| Compound | Space group | Method | Result |
|---|---|---|---|
| Sc2RhZnIn4 | Amm2, no. 38 | ML-r2SCAN meta-GGA | wavelength of the reflectance dip 466 nm |
| HfZr2Co3F18 | R-3m, no. 166 | ML-HSE06 hybrid DFT | optical polarizability 23.7 Å³ per formula unit |